compound	symmetry	system	method	ionization energy [eV]
tetragonal Bi2 Pt4 Sb2 Ti3(101)	No. 121	from the bulk band edges	ML-HSE06	4.57
tetragonal Cu1 P1 Sr2 Te2(116)	No. 119	from the bulk band edges	ML-HSE06	4.31
hexagonal Ca2 Cu1 P3 Zn2(0001)	No. 194	from the bulk band edges	ML-HSE06	4.01
trigonal Co1 Ga1 O3(10-10)	No. 162	from the bulk band edges	ML-HSE06	7.42
rhombohedral Ac3 O6 Rh1(0001)	No. 148	from the bulk band edges	ML-HSE06	4.20
BaRh2Te4S6	Pbca	(011) surface, from the bulk band edges	ML-r2SCAN	5.06
monoclinic Ni2 P2 S3 Se3(11-1)	No. 8	from the bulk band edges	ML-r2SCAN+rVV10	5.81
triclinic Fe17 O32 Rb14(110)	No. 2	from the bulk band edges	ML-HSE06	4.15